Surrogate-model predictions for real and hypothetical materials (not simulated directly)

Al3Ca2MgSn6 (space group I-42d, tetragonal) was studied in ML-HSE06+D3, where its predicted bandgap energy equals 0.0 eV.